ML-r²SCAN+U gives C1 Na3 O7 P1 Zn1 (P21/m) a highest phonon frequency of 1561 cm-1.
ML-r²SCAN + spin-orbit coupling gives CsCu2TaSe4 (Ama2) a valence spin splitting of 0.56 meV.